Estimates, from a fitted model

For each compound: ML-estimated average atomic volume [Å³]; ML-estimated polycrystalline bulk modulus [GPa]
Mg2HfTe6 | 28.9, 37
Ho2Hf3Si4 | 18.94, 120
NaReRuO6 | 12.16, 90
CuBH11C4IN2 | 11.20, 14
As2Dy2Rh (P63/mmc) | 20.9, 100
CeN0.99O0.01 | 15.92, 150
K9Dy3Pt12O32F2 | 13.94, 110
Y2Ag2B2TeO10 (P21/c) | 12.32, 120
B13O0.2N1.8 | 7.15, 210
BaMn2S3 | 22.9, 51
PdH3CTbOF9 | 12.30, 26
LuSn2.4Ge0.6 | 23.9, 65
YScGe2O7 (P21/m) | 12.82, 140
Nd3CuBr3 | 29.0, 37
NiGe6H5S (P42/n) | 15.61, 38
Nb2SB0.85C0.15 | 13.89, 210
Sr8V7O22 | 11.44, 180
FeLaOTe2 | 22.8, 53
Sr5Hg3 | 36.8, 25
Eu5Y3 (I4/mcm) | 42.1, 17
ordered Mg0.5Hg0.5S2Sn2N2 (I-4) | 17.79, 90
Sr3DyNb3O12 | 13.52, 130
Sr2Mn3O8 | 12.39, 130
Cs9Mg6C8Cl5O24 | 18.60, 32